Estimates, from a fitted model

ML-estimated E_g [eV]
Ba₄NaSe₁₂Ga₅ = 2.5
ZnIn₂Se₃.₆Te₀.₄ = 1.8
NaPrC2O6 = 5.8
Mg₁.₆V₀.₄SiO₄ = 4.1
GdHoSbBrO₄ (P4/mmm) = 2.6
SiS₁.₉₉O₀.₀₁ = 3.7
InV₂SbO₈ = 2.0
CaS₀.₆Se₀.₄O₄ = 5.8
Sb₂NbPb₂Cl₅O₅ = 2.9
Na₃V₂InSe₁₁ = 1.3
B0.8C8N7.2O5 = 4.9
CsPbBr₂.₈Cl₀.₂ = 2.4
Pd₀.₀₁Mn₀.₉₉O = 3.6
Ag₃Sb₀.₁₅As₀.₈₅S₃ = 2.0
Ca3AlN3 = 2.7
Si₄Sn₂O₉F₂ = 4.7
Rb3TeAsSe3 = 1.7
AsMgRbS₄ = 2.7
CdSbSe3H = 1.7
CsTa₃S₂O₁₂ = 3.9
Li3Tb3Ge7S20 = 2.6
Cs₂PtO₂ = 1.7
Sr₂MgTeO₆ = 4.3
K₀.₉₅Cs₀.₀₅H = 5.0
CuIn₀.₈Al₀.₂S₂ (I4̄2d) = 1.7
NaAlS₃ = 3.1
Rb₂VCu₀.₀₄Ag₀.₉₆S₄ = 1.8
SrAg₂SnS₄ = 1.6
Mn3AgSn2O6 = 2.2
Sn₀.₄Ge₀.₆Se₂ = 2.0
AgIn₀.₈Ga₀.₂O₂ = 2.4
TeIrY = 0.44